| Crystal | Symmetry | System | Theory | Remark | Result |
|---|---|---|---|---|---|
| tetragonal Sr$_2$Ag$_2$NiO$_2$Se$_2$ | No. 139 | (001) surface plane, from the bulk band edges | ML-DFT (r2SCAN) | - | ionization potential 5.41 eV |
| interface between LaIr$_5$ and CdTe(110) | - | - | ML-DFT (r2SCAN) | - | interface energy -0.35 J/m² |
| AuSi2Sb3 | Cc | (33-1) surface | ML-DFT (r2SCAN) | - | surface energy 0.50 J/m² |
| tetragonal BaEuH$_2$Cl$_2$ | No. 129 | - | ML-r²SCAN and HSE06 | - | static permittivity 9.5 |
| monoclinic Zn$_5$Al$_2$S$_8$ | No. 5 | - | ML-r²SCANh | - | estimated band gap 3.81 eV |
| MnC6H2O4Ta2·2H2O | P-1 | - | ML-r²SCAN+rVV10 | - | mean electron mass 5.2 electron masses |
| In0.1875Al0.8125As/Al0.4375Ga0.5625As on GaAs0.375Sb0.625(001) | - | - | ML-HSE06+SOC | this method failed a lab check | hole barrier from the first layer into the second -0.29 eV |
| a-SiO$_2$/a-HfO$_2$ heterostructure with a ternary oxide interlayer of 50 cation% Dy and 50 cation% U | - | - | ML-DFT (r2SCAN) | a learned potential made the glass; this method failed a lab check; the HfO2 is largely crystalline | threshold shift -0.189 V |